Approximate values from a learned model (not simulated directly):

Calculations on Mg3Tc3P2Rh2O15 (P-1) with ML-r2SCAN+U and HSE06 yield a vibrational frequency with the highest IR intensity of 881 cm-1. With ML-r2SCAN+rVV10 and r2SCAN, we obtain for BrRhS (C2/m) a vibrational frequency with the highest IR intensity of 272 cm-1. Calculations on YSe2 (C2/c) with ML-r2SCAN+rVV10 and r2SCAN yield a vibrational frequency with the highest IR intensity of 150 cm-1. Calculations on Ag3TiF7 (P3) with ML-r²SCAN yield a vibrational frequency with the highest IR intensity of 502 cm-1. Calculations on Mg₂NiO₄ (R3̄c) with ML-r2SCAN+U and HSE06 yield a vibrational frequency with the highest IR intensity of 569 cm-1. Calculations on AgLiO₈Re₂ (Pm) with ML-r2SCAN+U and HSE06 yield a vibrational frequency with the highest IR intensity of 856 cm-1. With ML-r2SCAN and HSE06, we obtain for Ba₂O₈PbRhSe (P312) a vibrational frequency with the highest IR intensity of 450 cm-1. With ML-r²SCAN, we obtain for Na₂S₆Sn₂Zn (Cc) a vibrational frequency with the highest IR intensity of 288 cm-1. With ML-r2SCAN+rVV10 and r2SCAN, we obtain for GeRb₄S₄ (Cc) a vibrational frequency with the highest IR intensity of 348 cm-1. With ML-PBEsol+U, we obtain for BaCoO₃ (P6₃/mmc) a vibrational frequency with the highest IR intensity of 474 cm-1. With ML-r2SCAN+U and HSE06, we obtain for B₂O₆Zn₃ (Pnnm) a vibrational frequency with the highest IR intensity of 1295 cm-1. With ML-r²SCAN, we obtain for AlB₂BaInO₇ (Cmm2) a vibrational frequency with the highest IR intensity of 1006 cm-1. With ML-r2SCAN+rVV10 and r2SCAN, we obtain for Zn(N3)2 (P21/c) a vibrational frequency with the highest IR intensity of 2142 cm-1. Calculations on Li₉NbO₁₂Sr₄Yb (Pnma) with ML-r²SCAN yield a vibrational frequency with the highest IR intensity of 410 cm-1. Calculations on K4CaTl4In2I12 (Pm) with ML-r2SCAN+rVV10 and r2SCAN yield a vibrational frequency with the highest IR intensity of 97 cm-1. With ML-r2SCAN+U and HSE06, we obtain for Ca₃Mg₂O₁₀P₂ (C2/c) a vibrational frequency with the highest IR intensity of 983 cm-1.